Neural-network predictions for materials that may not exist.

[ML-r2SCAN+rVV10] stack of two SnAs2Se4 monolayers (remark: this method failed a lab check): work of separation = 0.329 J/m²
[ML-r2SCAN+rVV10] bilayer InLu2S4Cl (remark: this method failed a lab check): work of separation = 0.327 J/m²
[ML-r2SCAN+rVV10] stack of two Ca(OH)2 monolayers (remark: this method failed a lab check): work of separation = 0.461 J/m²
[ML-r2SCAN+rVV10] stack of two YCI monolayers (remark: this method failed a lab check): work of separation = 0.238 J/m²